{"compound": "hexagonal NiSb(101̄1)/orthorhombic KAuO₂(001) interface", "method": "ML-r²SCAN+rVV10 with HSE06 band edges", "remark": "this method failed a lab check", "φBn [eV]": 1.82}
{"compound": "ZrAg", "space_group": "Cmcm", "system": "(010) surface", "method": "an ML model of the study of adsorption in HSE06 (starting from r²SCAN's structures)", "DFT-HSE06 adsorption energy of atomic nitrogen [eV]": -2.20}